compound	symmetry	system	functional	remark	result
amorphous Al61Y25Sc8Si6 oxide	-	-	ML-hybrid DFT (HSE06)	a learned potential made the glass	estimated energy gap including band tails 5.35 eV
film of largely disordered PtHf on a-HfO2, with 2 O/nm² at the interface	-	-	ML-DFT (r2SCAN)	a learned potential made the glass; this method failed a lab check	effective work function 3.67 eV
BaBi2Se4	C2/m, No. 12	-	ML-DFT (r2SCAN)	-	optical dielectric constant calculated with r2SCAN 9.4
Tb2Tc3Al	R-3m, No. 166	(0001) surface	ML-RPBE	-	RPBE ΔE_ads(*O) -1.23 eV
Sr3Al2N4	C2/c, No. 15	-	ML-DFT (r2SCAN)	-	conduction-band effective mass 0.49 m0
YZnPt2	P4/mmm	(212) surface	ML-DFT (r2SCAN)	-	work function φ 3.67 eV
CdS/In0.25Al0.0625Ga0.6875As on GaSb(110)	-	-	ML-HSE06 + SOC	this method failed a lab check	valence band offset (CdS relative to In0.25Al0.0625Ga0.6875As) -1.41 eV
cubic SrZrO3(100) with a PbI2(0001) [4H polytype] overlayer	-	-	ML-r²SCAN+rVV10	this method failed a lab check	work of separation W_sep 0.31 J m⁻²
SrMgSi2P4	I-4, No. 82	-	ML-DFT (r2SCAN)	-	elastic shear modulus 27.9 GPa
Ca4La4Co2CuO14	Pna21	-	ML-r²SCAN+U	-	estimated band gap E_g 1.48 eV
iron trifluoride	Pnma, No. 62	-	ML-hybrid DFT (HSE06)	-	ion-clamped dielectric constant 2.62
K4Ge3Si16B4	P-43n, No. 218	-	ML-DFT (r2SCAN)	-	K_0 85 GPa
SrCa2Mg6Rh3C3	P-42m, No. 111	-	ML-DFT (PBEsol)	-	ρ(300 K) 13.7 μΩ cm
LaTe(100) with a ZnTe(110) overlayer	-	-	ML-r²SCAN+rVV10	this method failed a lab check	work of separation W_sep 0.78 J m⁻²
ZrNb2	Fd-3m, No. 227	(110) surface	ML-DFT (PBEsol)	-	work function φ 3.87 eV
Sc5Sb4S	R-3m	-	ML-r²SCAN+rVV10	-	elastic shear modulus 44.7 GPa